crystal; symmetry; method; estimated band gap [eV]
In10Ge2O19; Cmc21; ML-HSEsol; 2.44
Bi2GeO5; #15; ML-hybrid DFT (HSE06); 3.96
HfSrN2; #129; ML-HSEsol; 2.53
Ti4Tl7Pd4O20; P21/m; ML-hybrid DFT (HSE06); 0.00
NiZr2SiP; #194; ML-hybrid DFT (HSE06); 0.00
Cu2Si9B24H32N12; P-1; ML-hybrid DFT (HSE06); 2.94
NiPdAg2S4; #12; ML-hybrid DFT (HSE06); 0.52
AgLi2As; #63; ML-hybrid DFT (HSE06); 0.74
MnTi2S4; C2/m; ML-hybrid DFT (HSE06); 0.35
Ni25Al4Mn3O36; #33; ML-hybrid DFT (HSE06); 2.19
Hf8C4N; R-3m; ML-hybrid DFT (HSE06); 0.00
Ga3In2Ca4AsO14; #194; ML-DD-r²SCANH with spin-orbit coupling; 4.70
NaYNb4O12; I4/mmm; ML-hybrid DFT (HSE06); 2.92
GaTlRbCsS4; #15; ML-hybrid DFT (HSE06); 2.67
Ni3SrCs4F12; #166; ML-hybrid DFT (HSE06); 6.37
Hg2F3; F-43m; ML-hybrid DFT (HSE06); 1.25